Q: What does ML-r2SCAN+rVV10 shifted to the HSE06 gap give for Sr4SiP4 (P42/nmc, no. 137)?
A: The direct-transition absorption coefficient α(589 nm) is 6 per μm.

Q: What does ML-r2SCAN+rVV10 shifted to the HSE06 gap give for PtN8H12S4 (P-1)?
A: The direct-transition absorption coefficient α(589 nm) is 0 per μm.

Q: What does ML-r2SCAN+rVV10 shifted to the HSE06 gap give for CdKSeTe (P3m1)?
A: The direct-transition absorption coefficient α(589 nm) is 4 per μm.

Task: estimate the ML-r2SCAN shifted to the HSE06 gap result for Sc3Bi5O12 (I-43m).
Answer: direct-transition absorption coefficient α(589 nm) 0 per μm

Q: What does ML-r2SCAN shifted to the HSE06 gap+SOC give for CsCaYbH4 (P213, no. 198)?
A: The direct-transition absorption coefficient α(589 nm) is 2 per μm.

Task: estimate the ML-r2SCAN shifted to the HSE06 gap result for Ba2GaO7H7 (C2/c, no. 15).
Answer: direct-transition absorption coefficient α(589 nm) 0 per μm

Task: estimate the ML-r2SCAN+U shifted to the HSE06 gap result for Mo2HgBa2F14 (C2/c, no. 15).
Answer: direct-transition absorption coefficient α(589 nm) 0 per μm

Q: What does ML-r2SCAN+U shifted to the HSE06 gap give for In4Co6Sb2O21 (P63)?
A: The direct-transition absorption coefficient α(589 nm) is 0 per μm.

Q: What does ML-r2SCAN+rVV10 shifted to the HSE06 gap give for InK2Cl4F (P42/mcm, no. 132)?
A: The direct-transition absorption coefficient α(589 nm) is 0 per μm.

Q: What does ML-r2SCAN shifted to the HSE06 gap+SOC give for Tl2CsI3 (I4/mmm, no. 139)?
A: The direct-transition absorption coefficient α(589 nm) is 0 per μm.

Task: estimate the ML-r2SCAN+rVV10 shifted to the HSE06 gap result for C5H7Cl2N5 (Pnma, no. 62).
Answer: direct-transition absorption coefficient α(589 nm) 0 per μm

Q: What does ML-r2SCAN+rVV10 shifted to the HSE06 gap give for RuOCl2 (Immm)?
A: The direct-transition absorption coefficient α(589 nm) is 32 per μm.

Task: estimate the ML-r2SCAN+rVV10 shifted to the HSE06 gap result for Ag10O3I4 (I4/mmm, no. 139).
Answer: direct-transition absorption coefficient α(589 nm) 3 per μm

Task: estimate the ML-r2SCAN shifted to the HSE06 gap+SOC result for PaTl2NaSe4 (P2/m, no. 10).
Answer: direct-transition absorption coefficient α(589 nm) 3 per μm

Q: What does ML-r2SCAN shifted to the HSE06 gap give for K2SrThO4 (P2/m)?
A: The direct-transition absorption coefficient α(589 nm) is 0 per μm.

Task: estimate the ML-r2SCAN+U shifted to the HSE06 gap result for MgFe9P6Pt2O30 (P-1, no. 2).
Answer: direct-transition absorption coefficient α(589 nm) 0 per μm

Task: estimate the ML-r2SCAN+U+rVV10 shifted to the HSE06 gap result for KRbNa2U2Br12 (Pnma).
Answer: direct-transition absorption coefficient α(589 nm) 0 per μm

Task: estimate the ML-r2SCAN+U shifted to the HSE06 gap result for AgMn3Na2IO8 (R-3m, no. 166).
Answer: direct-transition absorption coefficient α(589 nm) 0 per μm

Q: What does ML-r2SCAN+U shifted to the HSE06 gap give for SiP4O12 (C2/c, no. 15)?
A: The direct-transition absorption coefficient α(589 nm) is 0 per μm.

Task: estimate the ML-r2SCAN+U shifted to the HSE06 gap result for SrMo(AlO3)2 (Cmc21).
Answer: direct-transition absorption coefficient α(589 nm) 0 per μm

Q: What does ML-r2SCAN+rVV10 shifted to the HSE06 gap give for C13H8Br2O (P63/m, no. 176)?
A: The direct-transition absorption coefficient α(589 nm) is 0 per μm.

Task: estimate the ML-r2SCAN shifted to the HSE06 gap result for RhGa3O6 (C2/m, no. 12).
Answer: direct-transition absorption coefficient α(589 nm) 0 per μm

Q: What does ML-r2SCAN+rVV10 shifted to the HSE06 gap give for CaSrS2 (R-3m, no. 166)?
A: The direct-transition absorption coefficient α(589 nm) is 0 per μm.

Q: What does ML-r2SCAN+U shifted to the HSE06 gap give for ScCo3Sr6O12 (R3, no. 146)?
A: The direct-transition absorption coefficient α(589 nm) is 0 per μm.

Task: estimate the ML-r2SCAN shifted to the HSE06 gap result for CuIrF5 (C2/c).
Answer: direct-transition absorption coefficient α(589 nm) 15 per μm

Q: What does ML-r2SCAN+U shifted to the HSE06 gap give for Sr2Ta6V3P7O41 (P4/nmm)?
A: The direct-transition absorption coefficient α(589 nm) is 0 per μm.

Task: estimate the ML-r2SCAN shifted to the HSE06 gap result for TiK2GeO5 (P4/nmm, no. 129).
Answer: direct-transition absorption coefficient α(589 nm) 0 per μm

Task: estimate the ML-r2SCAN+rVV10 shifted to the HSE06 gap result for C8H16CuN8Pt (P-1, no. 2).
Answer: direct-transition absorption coefficient α(589 nm) 0 per μm

Q: What does ML-r2SCAN+U+rVV10 shifted to the HSE06 gap give for InScMnBr6 (P312, no. 149)?
A: The direct-transition absorption coefficient α(589 nm) is 0 per μm.

Task: estimate the ML-r2SCAN shifted to the HSE06 gap result for CuBi3SiSe7 (P63, no. 173).
Answer: direct-transition absorption coefficient α(589 nm) 3 per μm

Task: estimate the ML-r2SCAN+rVV10 shifted to the HSE06 gap result for Ca2AgTlBr6 (R3, no. 146).
Answer: direct-transition absorption coefficient α(589 nm) 0 per μm

Q: What does ML-r2SCAN shifted to the HSE06 gap give for Rb2Al2O9P2 (P-1, no. 2)?
A: The direct-transition absorption coefficient α(589 nm) is 0 per μm.